Neural-network predictions for possibly hypothetical materials (not first-principles results):

Re(0001) on Zr-ended SrZrO3(010) (orthorhombic perovskite structure) was studied in ML-r2SCAN+rVV10 with HSE06 band edges, where its Schottky barrier Φ<sub>n</sub> equals 1.91 eV.

Pb(001) on Li2CO3(001) (zabuyelite structure) was studied in ML-r2SCAN+rVV10 with HSE06 band edges, where its Schottky barrier Φ<sub>n</sub> equals 3.48 eV.

Within ML-r2SCAN+rVV10 with HSE06 band edges, a Mo (110)/La<sub>2</sub>SiO<sub>5</sub> (−101) stack is found to have a Schottky barrier Φ<sub>n</sub> of 2.23 eV.

Within ML-r2SCAN+rVV10 with HSE06 band edges, a Sb (0001)/Sc<sub>2</sub>O<sub>3</sub> (110) stack is found to have a Schottky barrier Φ<sub>n</sub> of 3.18 eV.

Cd(0001) on HfO2(001) (baddeleyite structure) was studied in ML-r2SCAN+rVV10 with HSE06 band edges, where its Schottky barrier Φ<sub>n</sub> equals 1.31 eV.

a Sb (0001)/Y<sub>2</sub>Si<sub>2</sub>O<sub>7</sub> (110) stack was studied in ML-r2SCAN+rVV10 with HSE06 band edges, where its Schottky barrier Φ<sub>n</sub> equals 3.32 eV.

Within ML-r2SCAN+rVV10 with HSE06 band edges, Pt(111) on Y2SiO5(−111) (X2 oxyorthosilicate structure) is found to have a Schottky barrier Φ<sub>n</sub> of 3.90 eV.

a Ti (0001)/ZnGa<sub>2</sub>O<sub>4</sub> (001) stack was studied in ML-r2SCAN+rVV10 with HSE06 band edges, where its Schottky barrier Φ<sub>n</sub> equals 0.25 eV.

an Os (0001)/YTaO<sub>4</sub> (−111) stack was studied in ML-r2SCAN+rVV10 with HSE06 band edges, where its Schottky barrier Φ<sub>n</sub> equals 2.14 eV.

Ga(010) on LaAlO3(10−10) (rhombohedral perovskite structure) was studied in ML-r2SCAN+rVV10 with HSE06 band edges, where its Schottky barrier Φ<sub>n</sub> equals 1.72 eV.

Pb(111) on Ta2O5(110) (B-type pentoxide structure) was studied in ML-r2SCAN+rVV10 with HSE06 band edges, where its Schottky barrier Φ<sub>n</sub> equals 1.78 eV.

La(111) on LaScO3(100) (orthorhombic perovskite structure) was studied in ML-r2SCAN+rVV10 with HSE06 band edges, where its Schottky barrier Φ<sub>n</sub> equals 1.34 eV.

a Pt (111)/KBr (110) stack was studied in ML-r2SCAN+rVV10 with HSE06 band edges, where its Schottky barrier Φ<sub>n</sub> equals 2.92 eV.

Ag(111) on AlN(11−20) (wurtzite structure) was studied in ML-r2SCAN+rVV10 with HSE06 band edges, where its Schottky barrier Φ<sub>n</sub> equals 3.01 eV.

Within ML-r2SCAN+rVV10 with HSE06 band edges, an Os (0001)/rutile-type SiO<sub>2</sub> (100) stack is found to have a Schottky barrier Φ<sub>n</sub> of 3.04 eV.

a Bi (0001)/α-cristobalite-type SiO<sub>2</sub> (001) stack was studied in ML-r2SCAN+rVV10 with HSE06 band edges, where its Schottky barrier Φ<sub>n</sub> equals 3.04 eV.

a Cu<sub>3</sub>Au (111)/LaInO<sub>3</sub> (001) stack was studied in ML-r2SCAN+rVV10 with HSE06 band edges, where its Schottky barrier Φ<sub>n</sub> equals 1.77 eV.

Within ML-r2SCAN+rVV10 with HSE06 band edges, an Os (0001)/CaTiO<sub>3</sub> (100) stack is found to have a Schottky barrier Φ<sub>n</sub> of 0.33 eV.

a W (110)/Li<sub>2</sub>O (111) stack was studied in ML-r2SCAN+rVV10 with HSE06 band edges, where its Schottky barrier Φ<sub>n</sub> equals 5.04 eV.

Within ML-r2SCAN+rVV10 with HSE06 band edges, a Na (110)/brookite-type TiO<sub>2</sub> (001) stack is found to have a Schottky barrier Φ<sub>n</sub> of 0.17 eV.

a Cu (111)/Hf-terminated SrHfO<sub>3</sub> (010) stack was studied in ML-r2SCAN+rVV10 with HSE06 band edges, where its Schottky barrier Φ<sub>n</sub> equals 2.58 eV.

a Re (0001)/NaCl (110) stack was studied in ML-r2SCAN+rVV10 with HSE06 band edges, where its Schottky barrier Φ<sub>n</sub> equals 2.49 eV.

a Ti (0001)/SnO<sub>2</sub> (110) stack was studied in ML-r2SCAN+rVV10 with HSE06 band edges, where its Schottky barrier Φ<sub>n</sub> equals -0.41 eV.

a NiAl (110)/LaPO<sub>4</sub> (001) stack was studied in ML-r2SCAN+rVV10 with HSE06 band edges, where its Schottky barrier Φ<sub>n</sub> equals 3.03 eV.